Estimated by a model fitted to DFT

We ran ML-r2SCAN+rVV10 on TaN-terminated Ta2N(−12−11) (ε-Fe2N type) covered by Fe(110) (remark: this method has passed no lab check, and failed one on pairs that react) and found that its work of interfacial separation per unit area is 4.18 J/m2.

When the cubic Mo3Ge(111)/hcp Tl(10-11) interface is calculated with ML-r2SCAN+rVV10, the interface separation energy is 2.15 J/m2.

When HfSi2(101) (C49 type) covered by Pt(111) is calculated with ML-r2SCAN+rVV10 (remark: this method has passed no lab check, and failed one on pairs that react), the work of interfacial separation per unit area is 4.28 J/m2.

When the C15 YRh2(111)/rhombohedral Ba3Nb2O8(0001) interface is calculated with ML-r2SCAN+rVV10 (remark: this method failed a lab check: work of separation), the interface separation energy is 1.34 J/m2.

When R3m ZrCl2(0001) on Cmcm SnSe(111) is calculated with ML-r2SCAN+rVV10, the interface separation energy is 0.21 J/m2.

When the tetragonal PtS(101)/c-BN(100) interface is calculated with ML-r2SCAN+rVV10, the interface separation energy is 1.86 J/m2.

We ran ML-r2SCAN+rVV10 on the 1T-PtTe2(0001)/grossite CaAl4O7(100) interface (remark: this method failed a lab check: work of separation) and found that its interface separation energy is 0.38 J/m2.

We ran ML-r2SCAN+rVV10 on the bcc Mo(111)/monoclinic ZrTe3(10-1) interface and found that its interface separation energy is 2.59 J/m2.

We ran ML-r2SCAN+rVV10 on the orthorhombic Cu2GeTe3(010)/lorándite TlAsS2(001) interface (remark: this method failed a lab check: work of separation) and found that its interface separation energy is 0.33 J/m2.

We ran ML-r2SCAN+rVV10 on P6/mmm LaGa2(0001) on P-3m1 MgBr2(0001) (remark: this method failed a lab check: work of separation) and found that its interface separation energy is 0.56 J/m2.

When the tetragonal Hf2Si(001)/tetragonal PrOI(001) interface is calculated with ML-r2SCAN+rVV10 (remark: this method failed a lab check: work of separation), the interface separation energy is 0.69 J/m2.

We ran ML-r2SCAN+rVV10 on the rhombohedral RbErO2(10-14)/monoclinic TiS3(001) interface and found that its interface separation energy is 0.5 J/m2.

We ran ML-r2SCAN+rVV10 on the D03 Fe3Al(100)/orthorhombic VB(010) interface and found that its interface separation energy is 5.66 J/m2.

When R-3m B6P(0001) on Pnna BiNbO4(010) is calculated with ML-r2SCAN+rVV10, the interface separation energy is 1.92 J/m2.

When the tetragonal Ba2PbO4(110)/cubic GaN(100) interface is calculated with ML-r2SCAN+rVV10, the interface separation energy is 2.59 J/m2.

When the cubic TiIr3(110)/zircon-type HfSiO4(101) interface is calculated with ML-r2SCAN+rVV10 (remark: this method failed a lab check: work of separation), the interface separation energy is 1.62 J/m2.

When the orthorhombic ZrSi(010)/bcc K(100) interface is calculated with ML-r2SCAN+rVV10, the interface separation energy is 0.99 J/m2.

We ran ML-r2SCAN+rVV10 on the cubic NaBr(100)/half-Heusler VFeSb(110) interface and found that its interface separation energy is 0.49 J/m2.

We ran ML-r2SCAN+rVV10 on the orthorhombic Ni3B(011)/monazite NdPO4(010) interface (remark: this method failed a lab check: work of separation) and found that its interface separation energy is 1.15 J/m2.

When Ti2N(111) (anti-rutile type) covered by Pb(111) is calculated with ML-r2SCAN+rVV10 (remark: this method has passed no lab check, and failed one on pairs that react), the work of interfacial separation per unit area is 1.63 J/m2.

When the rhombohedral InF3(01-12)/fluorite ThO2(110) interface is calculated with ML-r2SCAN+rVV10, the interface separation energy is 0.85 J/m2.

When the orthorhombic TiSi(210)/cubic LaPb3(100) interface is calculated with ML-r2SCAN+rVV10, the interface separation energy is 1.78 J/m2.

We ran ML-r2SCAN+rVV10 on the trirutile Bi2MgO6(110)/tetragonal BaTiO3(110) interface and found that its interface separation energy is 1.71 J/m2.

When Ni(111) on Ta2Si(112) (CuAl2 structure) is calculated with ML-r2SCAN+rVV10 (remark: this method has passed no lab check, and failed one on pairs that react), the work of interfacial separation per unit area is 4.67 J/m2.

We ran ML-r2SCAN+rVV10 on the orthorhombic SrGd2O4(001)/cubic KBr(100) interface and found that its interface separation energy is 0.42 J/m2.

We ran ML-r2SCAN+rVV10 on the orthorhombic SrRuO3(100)/half-Heusler ThNiSn(110) interface (remark: this method failed a lab check: work of separation) and found that its interface separation energy is 2.83 J/m2.

We ran ML-r2SCAN+rVV10 on the hexagonal FeSn(0001)/cubic SrTiO3(100) interface (remark: this method failed a lab check: work of separation) and found that its interface separation energy is 1.49 J/m2.

When N-terminated Ta2N(−12−11) (ε-Fe2N type) covered by Ir(111) is calculated with ML-r2SCAN+rVV10 (remark: this method has passed no lab check, and failed one on pairs that react), the work of interfacial separation per unit area is 4.37 J/m2.

When R-3m Bi(0001) on Fm-3m ZrB12(111) is calculated with ML-r2SCAN+rVV10, the interface separation energy is 1.16 J/m2.

We ran ML-r2SCAN+rVV10 on the hexagonal ZnO(10-10)/monoclinic ScTaO4(010) interface and found that its interface separation energy is 1.86 J/m2.

When the cubic CaTe(100)/cubic NbRuSb(100) interface is calculated with ML-r2SCAN+rVV10, the interface separation energy is 1.39 J/m2.

We ran ML-r2SCAN+rVV10 on the rhombohedral PtTe(0001)/orthorhombic YF3(101) interface (remark: this method failed a lab check: work of separation) and found that its interface separation energy is 0.28 J/m2.